Surrogate-model predictions

- F-43m BP(110) on Immm RbO(011): estimated r²SCAN+rVV10 work of separation 0.5 J/m²